Predictions of a model fitted to DFT for real and hypothetical materials (not first-principles results)

According to ML-r²SCAN+rVV10, an Ag (111)/Ti₅Si₃ (101̄0) stack (remark: this method failed a lab check) has an ideal work of separation of 2.4 J m⁻². At the ML-r²SCAN level, the (110) surface of NbGe4 (Im-3m) shows a work function φ of 4.4 eV. According to ML-r²SCAN, Hf2TaAl2VO12 (P-1) has an enthalpy of formation of -3.3 eV atom⁻¹. At the ML-r²SCAN+U level, IrMnZnO₆ (No. 102) shows a K_0 of 210 GPa.